Estimates, from a fitted model

Table. ML-estimated volume per atom [Å³].
MnVF6 (P-1, no. 2) 13.36
GaO 14.67
Sr2Ni7S14 18.08
Rb6Mo4Pd2SeO19 17.85
LiCuPO4 10.32
Co6Sn10Tb3Ti12 18.28
Mn3.12VS1.6Se2.4 19.78
HfTiCuW2O11 11.60
Rb1.9N0.1H0.48TeCl6 28.7
BaMgV2O7 (P21/c, no. 14) 13.93
Ti0.25Sn0.75O2 11.48
BaKF3 20.4
In0.92Al0.08N 15.00
CsHf0.6W1.4O6 15.79
RbDy(TeO4)2 15.12
La4Pt3 (R-3m, no. 166) 27.0
Ba0.97K0.03Co2O2 (I41/amd, no. 141) 15.44
Ca2Pr3Re2SiO14 13.09
La4Te2N2O 24.4
Rb2PtBr6 31.6
SrAu3B7 11.90
Re0.9Fe0.1 14.38
Ta2Se3O14 14.03
MgCrH2O5 10.92
Zn(BeP)2 14.09
GeMoSe3 (Pbca, no. 61) 22.1
SrIn 33.9
V3H10AuClF4 (P21/m) 10.53
CsH4NCl4 19.75
Mg2N2O7F2 11.89
K4SrV2O8 16.85
PtH12B3N2Cl2 (P21/c, no. 14) 10.38